Zr6OF5 in C2/m, (131) surface | ML-RPBE | adsorption energy of atomic carbon at the GGA-RPBE level: 0.86 eV
Cd4Pt9Nd(110) in I4/mcm, no. 140 | ML-RPBE | adsorption energy of atomic oxygen at the GGA-RPBE level: 0.72 eV
Al2TiGe(103) in I4/mmm, no. 139 | ML-RPBE | E_ads of CH3 (RPBE): 0.66 eV
SrTa9Nb12Zn6Ga in P3m1, (11-22) surface | ML-RPBE | adsorption energy of atomic oxygen at the GGA-RPBE level: -2.49 eV
YAg2Sn5Te8 in I4/mmm, (100) surface | ML-r²SCAN | oxygen adsorption energy calculated with the r²SCAN functional: 0.61 eV
InCa4N2(130) in Cmcm, no. 63 | an ML model of the study of adsorption in HSE06+D4 (starting from r²SCAN's structures) | energy of adsorption of CO from the D4-corrected HSE06 hybrid functional: -1.78 eV
LaNi6Sn in P4/mmm, (114) surface | ML-RPBE | adsorption energy of atomic hydrogen at the GGA-RPBE level: -0.70 eV
VTa2MgN4(100) in P4_2/mmc, no. 131 | an ML model of the study of adsorption in HSE06+D4 (starting from r²SCAN's structures) | ΔE_ads of H (HSE06-D4): -0.75 eV
Au5Pd6Cr(010) in Immm, no. 71 | an ML model of the study of adsorption in HSE06 (starting from r²SCAN's structures) | E_ads of OH (HSE06): 0.74 eV
Al2Ir3Ta(103) in P4/mmm, no. 123 | an ML model of the study of adsorption in HSE06+D4 (starting from r²SCAN's structures) | energy of adsorption of CO from the D4-corrected HSE06 hybrid functional: -2.61 eV
Au3Pd6Ge(100) in P2_1/m, no. 11 | ML-RPBE | adsorption energy of atomic chlorine at the GGA-RPBE level: -0.42 eV
CoMg5Pd3O9(40-1) in P-1, no. 2 | an ML model of the study of adsorption in HSE06 (starting from r²SCAN's structures) | E_ads of OH (HSE06): 0.82 eV
Ni7Ge4 in Imm2, (001) surface | an ML model of the study of adsorption in HSE06+D4 (starting from r²SCAN's structures) | ΔE_ads of H (HSE06-D4): -0.76 eV
Ni5YSi2(101) in Immm, no. 71 | ML-r²SCAN | hydrogen adsorption energy calculated with the r²SCAN functional: -0.87 eV
Ga6PdSr(001) in P4/mmm, no. 123 | ML-r²SCAN | nitrogen adsorption energy calculated with the r²SCAN functional: -0.06 eV
PdHgLiSi(10-1) in P2_1, no. 4 | an ML model of the study of adsorption in HSE06+D4 (starting from r²SCAN's structures) | energy of adsorption of CO from the D4-corrected HSE06 hybrid functional: -0.74 eV
Zn17ThY(21-1) in P2/m, no. 10 | ML-RPBE | E_ads of CO (RPBE): -0.87 eV
ZrNiO(10-11) in P3m1, no. 156 | ML-RPBE | adsorption energy of atomic hydrogen at the GGA-RPBE level: -0.59 eV
PbHf2S2(0001) in R-3m, no. 166 | ML-RPBE | adsorption energy of atomic nitrogen at the GGA-RPBE level: 0.44 eV
FeSiC4N4(110) in P-43m, no. 215 | an ML model of the study of adsorption in HSE06 (starting from r²SCAN+rVV10's structures) | S adsorption energy (HSE06): 0.15 eV
W4YGe2(010) in Pnnm, no. 58 | an ML model of the study of adsorption in HSE06+D4 (starting from r²SCAN's structures) | energy of adsorption of CO from the D4-corrected HSE06 hybrid functional: -1.72 eV
Ba8Cu2Pd5Zr5(010) in P2/c, no. 13 | ML-RPBE | adsorption energy of atomic nitrogen at the GGA-RPBE level: -1.06 eV
Ti2MoPt in R3m, (0001) surface | an ML model of the study of adsorption in HSE06 (starting from r²SCAN's structures) | E_ads of CO (HSE06): -2.59 eV
ZnTa(01-14) in P-3c1, no. 165 | an ML model of the study of adsorption in HSE06+D4 (starting from r²SCAN's structures) | ΔE_ads of O (HSE06-D4): -2.44 eV